Machine-learning estimates for materials that may not exist (not simulated directly)

When YZr$_{3}$Co$_{2}$ (Fmm2, #42) is calculated with ML-r2SCAN, the elastic shear modulus is 28.3 GPa.